Surrogate-model predictions.

At the ML-r²SCAN level, amorphous hafnium oxide with a crystalline Zr$_3$WN$_4$ overlayer (remark: a learned potential made the glass; this method failed a lab check) shows an EWF of 3.9 eV. At the ML-r²SCAN level, amorphous alumina with a MnSi$_3$ overlayer, interfacial oxygen 4.5 nm⁻² (remark: a learned potential made the glass; this method failed a lab check) shows an EWF of 4.3 eV. At the ML-r²SCAN level, amorphous alumina with a largely disordered PtTl overlayer, interfacial oxygen 4.5 nm⁻² (remark: a learned potential made the glass; this method failed a lab check) shows an EWF of 5.3 eV. According to ML-r²SCAN, amorphous zirconia with a Re$_3$Mn overlayer, interfacial oxygen 4.5 nm⁻² (remark: a learned potential made the glass; this method failed a lab check) has an EWF of 4.5 eV. According to ML-r²SCAN, amorphous hafnium silicate with a crystalline TiWN$_2$ overlayer (remark: a learned potential made the glass; this method failed a lab check) has an EWF of 4.0 eV. According to ML-r²SCAN, NiSc on amorphous HfO2 with 4.5 O/nm² between them (remark: a learned potential made the glass; this method failed a lab check) has an EWF of 3.6 eV. At the ML-r²SCAN level, amorphous zirconia with a largely disordered LaSr overlayer (remark: a learned potential made the glass; this method failed a lab check) shows an EWF of 3.5 eV. At the ML-r²SCAN level, amorphous hafnium silicate with a crystalline Nb$_3$MoN$_4$ overlayer (remark: a learned potential made the glass; this method failed a lab check) shows an EWF of 4.0 eV.